Rough figures, taken from calculations and perturbed at random

compound, case, method, remark, transition level below conduction band (+1/0) [eV]
monoclinic hafnium dioxide, F_i–Sn_Hf complex, approximate hybrid DFT (HSE06), Sn_Hf–F_i(+1) can rearrange into a lower defect; Sn_Hf–F_i(+1) is lower with its parts further apart; Sn_Hf–F_i can rearrange into a lower defect, 4.85